These calculated values have been blurred a little, so none is exact.

Approximate HSE06 with spin–orbit coupling | wide sample 9 of an amorphous Ti0.50(Si,Ge)0.50 contact on Si0.5Ge0.5 with B-for-Ge substitution at site 5 (plane 1, 4 Ti and 2 Ge in the first coordination shell) | segregation energy from the bulk | 0.1 eV
Evaluating the segregation energy from the bulk for substitutional P on Si site 1 (2 Ge and 2 Si neighbors) in layer 2 of the a-Ti0.50(Si,Ge)0.50/Si0.5Ge0.5 interface (sample 15) with approximate HSE06 (VASP, unrelaxed) gives -0.8 eV.
Approximate HSE06 (VASP, unrelaxed) predicts the segregation energy from the bulk for gallium substituted for silicon at site 1 (next to 2 Ge and 2 Si) in atomic plane 3 of wide sample 1 of an amorphous Ti0.50(Si,Ge)0.50 contact on Si0.5Ge0.5 to be -0.2 eV.
[approximate r2SCAN (VASP, relaxed)] The segregation energy from the bulk for indium incorporated on the silicon site surrounded by 3 Ni, 2 Ge and 1 Si (plane 1, site 3) in sample 3 of Si0.5Ge0.5 contacted with amorphous Ni0.50(Si,Ge)0.50 is about -0.62 eV.
Approximate HSE06 with spin–orbit coupling segregation energy from the bulk for substitutional As on Si site 3 (3 Y and 3 Si neighbors) in the film of the amorphous Y0.33Si0.67/Si contact (sample 4): about -1.49 eV.
With the approximate r2SCAN (Ansatz, on VASP's structure) functional, the segregation energy from the bulk for Se_Si at the a-Ti0.50Si0.50/Si contact (sample 13, plane 1, site 2, neighbours: 2 Ti, 3 Si) works out to about -1.61 eV.
[approximate r2SCAN (VASP, relaxed)] The segregation energy from the bulk for substitutional B on Si site 2 (4 Ti and 4 Si neighbors) in the film of the amorphous Ti0.50Si0.50/Si contact (sample 3) is -0.2 eV.
With the approximate r2SCAN (VASP, relaxed) functional, the segregation energy from the bulk for substitutional Al on Si site 2 of plane 3, with 4 Si nearest neighbors, in sample 26 of an amorphous Ti0.50Si0.50 contact to Si works out to -1.4 eV.
Turning to substitutional In on Si site 1 (1 Ge and 3 Si neighbors) in layer 2 of the a-Ti0.33(Si,Ge)0.67/Si0.5Ge0.5 interface (sample 4), the approximate r2SCAN (VASP, unrelaxed, k points: 2, spin orbit: False) segregation energy from the bulk amounts to about -1.2 eV.
For substitutional P on Si site 1 of plane 5, with 4 Si nearest neighbors, in sample 2 of an amorphous Hf0.50Si0.50 contact to Si, we find the approximate r2SCAN (VASP, relaxed) segregation energy from the bulk to be about -0.3 eV.
Within the approximate r2SCAN (Ansatz, on VASP's structure) approximation, the segregation energy from the bulk for As in a void of the film (site 3, with 4 Ti and 4 Si as neighbours) at a contact of amorphous Ti0.50Si0.50 on Si, sample 17 takes the value about -0.07 eV.
The approximate r2SCAN (VASP, unrelaxed, k points: 4) data give the segregation energy from the bulk for B for Ge in plane 4 (site 3, with 3 Ge and 1 Si as neighbours) at a contact of amorphous Ti0.50(Si,Ge)0.50 on Si0.5Ge0.5, sample 3 as -0.31 eV.
Approximate r2SCAN (VASP, unrelaxed, k points: 2) | P in a void of the film (site 1, with 1 Ti, 2 Ge and 4 Si as neighbours) at a contact of amorphous Ti0.50(Si,Ge)0.50 on Si0.5Ge0.5, sample 14 | segregation energy from the bulk | about 2.46 eV
Note that the approximate r2SCAN (Ansatz, on VASP's structure) segregation energy from the bulk for the P-on-Ge defect in atomic layer 2 (site 3, next to 1 Ge and 3 Si atoms) of the Si0.5Ge0.5/amorphous Ti0.33(Si,Ge)0.67 junction, sample 3 is -0.6 eV.
The approximate HSE06 with spin–orbit coupling result for the segregation energy from the bulk of In_Si at the a-Ti0.50Si0.50/Si contact (sample 23, plane 3, site 4, neighbours: 1 Ti, 4 Si) is -0.84 eV.
